Surrogate-model predictions

When Fddd TiGe2(010) on P4/mbm Nb3B2(110) is calculated with ML-predicted r2SCAN+rVV10, the work of separation W_sep is 3.8 J m-2.
We ran ML-predicted r2SCAN+rVV10 on Ti2GaN(0001) with an Au(110) overlayer and found that its work of separation W_sep is 4.2 J m-2.
We ran ML-predicted r2SCAN+rVV10 on a Zr(0001) coating on Ta-terminated TaB2(0001) (aluminium diboride structure) (remark: this method has passed no lab check, and failed one on pairs that react) and found that its work of separation W_sep is 4.8 J m-2.
We ran ML-predicted r2SCAN+rVV10 on InF3(11-20) with a LaOBr(001) overlayer and found that its work of separation W_sep is 0.8 J m-2.
We ran ML-predicted r2SCAN+rVV10 on Ga(010) on ZrN(110) (rock salt structure) (remark: this method has passed no lab check, and failed one on pairs that react) and found that its work of separation W_sep is 2.4 J m-2.
When Fe(110) on WO3(010) (monoclinic tungsten trioxide structure) is calculated with ML-predicted r2SCAN+rVV10 (remark: this method failed a lab check: a work of adhesion's change between two substrates), the work of separation W_sep is 1.5 J m-2.
We ran ML-predicted r2SCAN+rVV10 on Fm-3m MgO(100) on R-3m CsICl2(11-20) and found that its work of separation W_sep is 0.3 J m-2.
When SiGe(110) with a Na2S(111) overlayer is calculated with ML-predicted r2SCAN+rVV10, the work of separation W_sep is 0.3 J m-2.
We ran ML-predicted r2SCAN+rVV10 on Pm-3m HoTl(110) on P-3m1 HfS2(0001) (remark: this method failed a lab check: work of separation) and found that its work of separation W_sep is 1.3 J m-2.
When Fd-3m Ti2C(100) on I4/mmm TiH2(101) is calculated with ML-predicted r2SCAN+rVV10, the work of separation W_sep is 2.6 J m-2.
We ran ML-predicted r2SCAN+rVV10 on Na2Te(110) with an Al(111) overlayer (remark: this method failed a lab check: work of separation) and found that its work of separation W_sep is 0.5 J m-2.
When BaZrO3(100) with a SrS(100) overlayer is calculated with ML-predicted r2SCAN+rVV10, the work of separation W_sep is 1.7 J m-2.